# Machine-learning estimates for materials that may not exist (not simulated directly)

ML-r²SCAN+rVV10 gives rhombohedral RbLiIn2Cl8 (rubidium lithium indium chloride) (R-3) a conduction-band density-of-states effective mass of 0.58 m_e. ML-r²SCAN+rVV10 predicts that triclinic CsAs2Te4 (P1) has a conduction-band density-of-states effective mass of 1.04 m_e. ML-r²SCAN gives rhombohedral LiMg2IO6 (R3) a conduction-band density-of-states effective mass of 0.64 m_e. ML-r²SCAN+rVV10 predicts that triclinic Si21H14O2S (P1) has a conduction-band density-of-states effective mass of 2.22 m_e. ML-r²SCAN predicts that cubic Ba4Ac6O12S (I-43m) has a conduction-band density-of-states effective mass of 0.45 m_e. ML-r²SCAN+rVV10 predicts that orthorhombic Ra4Se3S (Pmmm) has a conduction-band density-of-states effective mass of 0.78 m_e. ML-r²SCAN gives rhombohedral BaAs2TeS8 (R-3) a conduction-band density-of-states effective mass of 1.55 m_e. ML-r²SCAN+rVV10 gives tetragonal ZrFe2SbSe3S3 (P-42m) a conduction-band density-of-states effective mass of 2.8 m_e. ML-r²SCAN+rVV10 predicts that orthorhombic K2RuONBr5 (Pnma) has a conduction-band density-of-states effective mass of 3.3 m_e. ML-r²SCAN predicts that orthorhombic RhGeTe (Pbca) has a conduction-band density-of-states effective mass of 1.21 m_e. ML-r²SCAN+rVV10 gives triclinic C14H14Cl2P2O4 (P-1) a conduction-band density-of-states effective mass of 6.2 m_e. ML-r²SCAN+U gives triclinic Mo2Si4O7(MnO4)4 (P-1) a conduction-band density-of-states effective mass of 7.6 m_e. ML-r²SCAN+U+rVV10 gives orthorhombic Zr2Ti5Hg2Cl18 (zirconium titanium mercury chloride) (Pna21) a conduction-band density-of-states effective mass of 9.4 m_e. ML-r²SCAN+U+rVV10 predicts that trigonal NiHfCl6 (nickel hafnium chloride) (P-31c) has a conduction-band density-of-states effective mass of 23.3 m_e. ML-r²SCAN+rVV10 predicts that triclinic HfBe3CuAgGeTe8 (P-1) has a conduction-band density-of-states effective mass of 0.81 m_e. ML-r²SCAN predicts that monoclinic MgTl2TeS6 (C2/c) has a conduction-band density-of-states effective mass of 0.77 m_e. ML-r²SCAN+rVV10 gives monoclinic AlS2F3 (C2/c) a conduction-band density-of-states effective mass of 3.2 m_e. ML-r²SCAN predicts that hexagonal BaZrTlF7 (barium zirconium thallium fluoride) (P-62m) has a conduction-band density-of-states effective mass of 2.8 m_e. ML-r²SCAN+U+rVV10 predicts that Rb3AgFeCl6 (C2/m) has a conduction-band density-of-states effective mass of 12.7 m_e. ML-r²SCAN gives cubic Zn2Sb2O7 (Fd-3m) a conduction-band density-of-states effective mass of 0.213 m_e. ML-r²SCAN predicts that monoclinic Ba3Al4Te3O6 (P2/m) has a conduction-band density-of-states effective mass of 0.83 m_e. ML-r²SCAN+rVV10 predicts that triclinic C16H26F2N4O4Pt (P-1) has a conduction-band density-of-states effective mass of 9.5 m_e. ML-r²SCAN gives triclinic Cu11W4O23 (copper tungsten oxide) (P1) a conduction-band density-of-states effective mass of 7.0 m_e. ML-r²SCAN+U predicts that triclinic Sr8GaCo7F40 (strontium gallium cobalt fluoride) (P1) has a conduction-band density-of-states effective mass of 22.8 m_e. ML-r²SCAN predicts that Na2In2NpS6 (C2/m) has a conduction-band density-of-states effective mass of 4.9 m_e. ML-r²SCAN+rVV10 gives trigonal RbLiTeCl6 (P312) a conduction-band density-of-states effective mass of 3.5 m_e. ML-r²SCAN+rVV10 gives C12H8Br2N4Pd (P21/c) a conduction-band density-of-states effective mass of 6.5 m_e. ML-r²SCAN gives monoclinic RbNa2InBr4 (rubidium sodium indium bromide) (P2/m) a conduction-band density-of-states effective mass of 0.65 m_e. ML-r²SCAN+rVV10 gives triclinic FeHg2BH14C6 (P-1) a conduction-band density-of-states effective mass of 6.5 m_e. ML-r²SCAN+U predicts that tetragonal Cs2MnF4 (cesium manganese fluoride) (I4/mmm) has a conduction-band density-of-states effective mass of 0.44 m_e. ML-r²SCAN+U gives monoclinic Na2CrO3 (sodium chromium oxide) (C2/c) a conduction-band density-of-states effective mass of 9.6 m_e. ML-r²SCAN predicts that monoclinic NaHfO(AsO4) (P21/c) has a conduction-band density-of-states effective mass of 0.53 m_e.